Estimated by a model fitted to DFT

compound	symmetry	system	method	pair binding energy for v_Ge²⁻ + Crᵢ⁺ ⇌ (v_Ge–Crᵢ)⁻ (energy released on pairing) [eV]
zinc-blende SiGe	F-43m	vacancy of Ge next to interstitial Cr, an ordered alloy	ML-HSE	2.82